Estimates, from a fitted model

Ca3Sm(RhP)8 displays an ML-estimated Debye temperature θ_D of 401 K.
Gd26Fe8In9 datasheet
ML-estimated Debye temperature (typ.): 199 K
It is known that Cr2FeC has an ML-estimated Debye temperature of 573 K.
As discussed, the ML-estimated Debye temperature of GdMo2Ge2C is 357 K.
The tabulated ML-estimated Debye temperature of SrCe6Cu2S5O7 is 400 K.
Keep in mind that the ML-estimated Debye temperature Θ_D of Li2In is 263 K.
Datasheet — Ca6Al4Ge6SeO26
ML-estimated θ_D ........ 483 K